Estimated by a model fitted to DFT

We ran ML-predicted HSE06 on one In atom in place of a host Hf atom paired with Fe occupying one Hf site at nearest-neighbour distance in polar orthorhombic HfO2 and found that its binding energy (positive if they attract) (between neutral defects) is 0.59 eV.
When the C_Si-Fe_i pair in β-Si3N4 is calculated with estimated HSE06, the stabilization energy of the pair in C_Si(-2) + Fe_i(0) → C_Si–Fe_i(-2) is 2.37 eV.
When the C_O-Si_Al pair in theta-Al2O3 in C2/m is calculated with surrogate HSE06, the binding energy of the -1 complex is 2.15 eV.
We ran estimated HSE06 on Sc occupying one B site and interstitial Cl side by side in c-BN and found that its neutral complex dissociation energy is 0.89 eV.